ML-r2SCAN+rVV10 with HSE06 band edges predicts that hexagonal YSi₂(101̄0) on Ag₂GeO₃(011) (remark: this method failed a lab check) has a ΦBn of -0.07 eV.